Estimated by a model fitted to DFT

With ML-estimated r²SCAN+rVV10, we obtain for tetragonal Ta3B2(110)/hexagonal CrSi2(10-10) (remark: this method failed a lab check: work of separation) a work of interfacial separation of 4.7 J/m².

Calculations on P6/mmm YSi2(11-20) on I4/mcm V5Si3(100) with ML-estimated r²SCAN+rVV10 yield a work of interfacial separation of 3.5 J/m².

With ML-estimated r²SCAN+rVV10, we obtain for cubic MgAg(100)/orthorhombic RbO(011) (remark: this method failed a lab check: work of separation) a work of interfacial separation of 0.4 J/m².

With ML-estimated r²SCAN+rVV10, we obtain for Amm2 BaTiO3(100) on P-3m1 Pr2O2Se(01-11) a work of interfacial separation of 1.5 J/m².